Q: What does ML-r2SCAN meta-GGA give for Cs₂Au₂Hg in C2/c?
A: The bulk modulus is 20.6 GPa.

Q: What does ML-r2SCAN meta-GGA give for NaTa₄H₃Cl₈ in P6̄m2?
A: The bulk modulus is 29.4 GPa.

Q: What does ML-r2SCAN meta-GGA give for Zr₅Mn₄Ni in P4/mmm?
A: The bulk modulus is 88 GPa.

Q: What does ML-r2SCAN meta-GGA give for Hf₂CuIrPd₂ in Pmmm?
A: The bulk modulus is 187 GPa.

Task: estimate the ML-DFT (PBEsol) result for MgScTa₂ in P2.
Answer: bulk modulus 91 GPa

Task: estimate the ML-r2SCAN meta-GGA result for Gd2CrRuO8 in I-4m2.
Answer: bulk modulus 135 GPa

Task: estimate the ML-r2SCAN meta-GGA result for ordered AgGa₀.₅Al₀.₅Se₂ in I4̄.
Answer: bulk modulus 58 GPa

Q: What does ML-r2SCAN meta-GGA give for LaZrSi in I4/mmm?
A: The bulk modulus is 71 GPa.

Q: What does ML-r2SCAN meta-GGA give for SrRh₂O₄ in Pnma?
A: The bulk modulus is 194 GPa.

Q: What does ML-r2SCAN meta-GGA give for Ba₂CuReN₄ in P2₁/m?
A: The bulk modulus is 76 GPa.

Q: What does ML-r2SCAN meta-GGA give for YLa5 in P-3m1?
A: The bulk modulus is 25.5 GPa.

Task: estimate the ML-r2SCAN+rVV10 result for Cs₆Tl₄Ni₅Te₈I₁₂ in I4/mmm.
Answer: bulk modulus 20.9 GPa

Task: estimate the ML-r2SCAN meta-GGA result for SrZn₄Pd₅Pt₃Au₁₀ in I4mm.
Answer: bulk modulus 149 GPa

Task: estimate the ML-r2SCAN meta-GGA result for Y₄CaZn₂Al in R3̄m.
Answer: bulk modulus 50.4 GPa

Q: What does ML-r2SCAN meta-GGA give for ScZr₃Zn₄ in R3̄m?
A: The bulk modulus is 104 GPa.

Q: What does ML-r2SCAN meta-GGA give for ScCu₈ in I4/mmm?
A: The bulk modulus is 139 GPa.

Task: estimate the ML-r2SCAN meta-GGA result for ordered Ca₀.₅Sr₀.₅La₂ in Cm.
Answer: bulk modulus 18.9 GPa

Q: What does ML-r2SCAN+U give for ScAl2MoTe6 in P-3m1?
A: The bulk modulus is 21.2 GPa.

Q: What does ML-r2SCAN meta-GGA give for ordered Ba₀.₅Sr₀.₅Ag in Pmma?
A: The bulk modulus is 24.6 GPa.

Task: estimate the ML-r2SCAN meta-GGA result for La₉Cr₂Ti₄As₁₈ in C2/m.
Answer: bulk modulus 79 GPa

Q: What does ML-r2SCAN+rVV10 give for dithallium tritelluride in Cmc2₁?
A: The bulk modulus is 22.3 GPa.

Task: estimate the ML-r2SCAN meta-GGA result for SrLaNi₄Nb₂ in P6̄m2.
Answer: bulk modulus 87 GPa

Q: What does ML-r2SCAN meta-GGA give for half-Heusler DyPtSb?
A: The bulk modulus is 110 GPa.

Task: estimate the ML-r2SCAN meta-GGA result for NaPbZnBeScSe5 in Pm.
Answer: bulk modulus 49.3 GPa

Q: What does ML-r2SCAN meta-GGA give for PtSbTe in P2₁3?
A: The bulk modulus is 102 GPa.

Task: estimate the ML-r2SCAN meta-GGA result for V₅BTe₂S₈ in F4̄3m.
Answer: bulk modulus 68 GPa

Task: estimate the ML-r2SCAN meta-GGA result for Sr2Ir3Ga9 in C2/c.
Answer: bulk modulus 109 GPa

Task: estimate the ML-r2SCAN meta-GGA result for KRb₂Bi₇Se₁₂ in P3.
Answer: bulk modulus 27.0 GPa

Q: What does ML-r2SCAN meta-GGA give for Ca₂₀ScAl₄Zn₇ in Pnma?
A: The bulk modulus is 28.9 GPa.

Q: What does ML-r2SCAN meta-GGA give for Ti₃HfPt₄PbBi₃ in I222?
A: The bulk modulus is 127 GPa.

Task: estimate the ML-r2SCAN meta-GGA result for Sb2CrZn in Fm-3m.
Answer: bulk modulus 70 GPa

Q: What does ML-r2SCAN+rVV10 give for SrMoSn₄ in Cmcm?
A: The bulk modulus is 62 GPa.